Estimates from a network trained on simulations for real and hypothetical materials:

- Be2Ge2NP3 in C2, Be migration by the vacancy mechanism, charge: 2, path: the easiest: ML-r2SCAN on a learned potential's paths diffusion energy barrier 2.16 eV
- tetragonal Sc₃ZnRu₂ in P4/mmm, Sc vacancy diffusion, path: the easiest: ML-r2SCAN on a learned potential's paths diffusion energy barrier 0.98 eV
- orthorhombic CaV₂O₆ in Pbcn, diffusion of interstitial O, ion charge: -2, path: the easiest: ML-HSE06 on a learned potential's paths diffusion energy barrier 0.84 eV
- MgO, Mg vacancy diffusion, ion charge: 2, path: the easiest: ML-r2SCAN+U on a learned potential's paths diffusion energy barrier 2.20 eV
- triclinic Dy₂CuGe₄O₁₂ in P1̄, Cu vacancy diffusion, ion charge: 2, path: the easiest: ML-HSE06 on a learned potential's paths diffusion energy barrier 1.83 eV
- rhombohedral WS₂ in R3m, diffusion of interstitial S, path: the easiest: ML-HSE06 on a learned potential's paths diffusion energy barrier 0.12 eV
- trigonal CaPdO₂ in P3, Ca vacancy diffusion, ion charge: 2, path: the easiest: ML-r2SCAN on a learned potential's paths diffusion energy barrier 1.06 eV
- rhombohedral Nd₄Sc₂FeTe₁₄ in R3m, diffusion of interstitial Te, path: the easiest: ML-r2SCAN+rVV10 on a learned potential's paths diffusion energy barrier 0.33 eV
- zinc-blende BeO, Be vacancy diffusion, ion charge: 2, path: the easiest: ML-r2SCAN on a learned potential's paths diffusion energy barrier 1.65 eV
- cubic MnPt₇ in Fm3̄m, diffusion of interstitial Pt, path: the easiest: ML-r2SCAN on a learned potential's paths diffusion energy barrier 0.70 eV
- monoclinic Li₃Ca₈NdIn₂Bi₃ in C2/m, Bi vacancy diffusion, path: the easiest: ML-r2SCAN on a learned potential's paths diffusion energy barrier 1.86 eV
- triclinic CuWO₄ in P1̄, Cu vacancy diffusion, ion charge: 2, path: the easiest: ML-r2SCAN on a learned potential's paths diffusion energy barrier 1.37 eV
- orthorhombic ZrAlP in Pnma, Al vacancy diffusion, path: the easiest: ML-r2SCAN on a learned potential's paths diffusion energy barrier 0.82 eV
- tetragonal ordered MnIn₀.₅Ga₀.₅S₂ in I4̄, diffusion of interstitial Mn, ion charge: 1, path: the easiest: ML-HSE06 on a learned potential's paths diffusion energy barrier 0.94 eV
- orthorhombic ZnHfO₃ in Pnma, O vacancy diffusion, ion charge: -2, path: the easiest: ML-r2SCAN on a learned potential's paths diffusion energy barrier 0.70 eV
- tetragonal Sr₃Ag₃Sb₆PdPt₂ in I4̄m2, Sr vacancy diffusion, path: the easiest: ML-r2SCAN+rVV10 on a learned potential's paths diffusion energy barrier 2.09 eV